Machine-learning estimates, not calculations

ML-predicted r2SCAN+rVV10 predicts that Pm-3m YPt3(111) on Pnnm Pd2B(101) has a work of interfacial separation of 3.38 J m⁻². ML-predicted r2SCAN+rVV10 gives hexagonal Hf(0001) on top of cubic Nb<sub>3</sub>Sn(111) a work of interfacial separation of 3.64 J m⁻². ML-predicted r2SCAN+rVV10 gives Fm-3m PtSn2(110) on F-43m ZnS(110) (remark: this method failed a lab check: work of separation) a work of interfacial separation of 0.51 J m⁻². ML-predicted r2SCAN+rVV10 gives P63/mmc AuSn(10-11) on Pnma ThSe2(100) (remark: this method failed a lab check: work of separation) a work of interfacial separation of 0.57 J m⁻². ML-predicted r2SCAN+rVV10 gives monoclinic La<sub>2</sub>Si<sub>2</sub>O<sub>7</sub>(001) on top of chalcopyrite CaGeN<sub>2</sub>(101) a work of interfacial separation of 2.1 J m⁻². ML-predicted r2SCAN+rVV10 gives cubic LaPt<sub>2</sub>(110) on top of NiAs-type RhTe(10-10) a work of interfacial separation of 2.01 J m⁻². ML-predicted r2SCAN+rVV10 predicts that C15 PrPt<sub>2</sub>(100) on top of hexagonal Mo<sub>2</sub>GaC(0001) has a work of interfacial separation of 3.81 J m⁻². ML-predicted r2SCAN+rVV10 gives bcc Cr(100) on top of tetragonal SrS<sub>2</sub>(112) (remark: this method failed a lab check: work of separation) a work of interfacial separation of 2.61 J m⁻².